Estimated by a model fitted to DFT

{"formula": "tetragonal ZrS(001)/tetragonal PtS(110) stack", "xc": "estimated r2SCAN+rVV10", "remark": "this method failed a lab check: work of separation", "ideal work of separation [J m⁻²]": 0.98}
{"formula": "I4/m Hf5Te4(110) on P63mc CdS(10-10)", "xc": "estimated r2SCAN+rVV10", "remark": "this method failed a lab check: work of separation", "ideal work of separation [J m⁻²]": 0.74}
{"formula": "Fm-3m Pd(110) on P42/nmc ZrO2(001)", "xc": "estimated r2SCAN+rVV10", "remark": "this method failed a lab check: work of separation", "ideal work of separation [J m⁻²]": 1.31}
{"formula": "antiperovskite Ti₃InN(111)/antifluorite K₂Te(111) stack", "xc": "estimated r2SCAN+rVV10", "remark": "this method failed a lab check: work of separation", "ideal work of separation [J m⁻²]": 0.8}
{"formula": "P63/mmc Os(10-10) on Fm-3m ZrN(100)", "xc": "estimated r2SCAN+rVV10", "ideal work of separation [J m⁻²]": 3.61}
{"formula": "P63/mmc Hf(10-11) on C2/m Ga2O3(100)", "xc": "estimated r2SCAN+rVV10", "remark": "this method failed a lab check: work of separation", "ideal work of separation [J m⁻²]": 3.26}
{"formula": "hcp Tl(101̄0)/D03 Fe₃Al(100) stack", "xc": "estimated r2SCAN+rVV10", "ideal work of separation [J m⁻²]": 1.98}
{"formula": "Pb(001) coating on NaCl(001)", "xc": "estimated r2SCAN+rVV10", "remark": "this method failed a lab check: a work of adhesion's change between two substrates", "ideal work of separation [J m⁻²]": 0.23}
{"formula": "cubic YPd₃(100)/cubic KCl(100) stack", "xc": "estimated r2SCAN+rVV10", "remark": "this method failed a lab check: work of separation", "ideal work of separation [J m⁻²]": 0.45}
{"formula": "cubic HfW₂(100)/cubic HoTl(110) stack", "xc": "estimated r2SCAN+rVV10", "ideal work of separation [J m⁻²]": 3.51}
{"formula": "Ce(001) coating on HfSiO₄(101)", "xc": "estimated r2SCAN+rVV10", "remark": "this method failed a lab check: a work of adhesion's change between two substrates", "ideal work of separation [J m⁻²]": 1.92}
{"formula": "La(111) coating on HfSiO₄(101)", "xc": "estimated r2SCAN+rVV10", "remark": "this method failed a lab check: a work of adhesion's change between two substrates", "ideal work of separation [J m⁻²]": 1.89}